# A fitted model's guesses for possibly hypothetical materials (not first-principles results)

SrY3Ga8 intermetallic in P3m1; ML-r2SCAN; spectral reflectance R(λ) at 450 nm: 57.0 %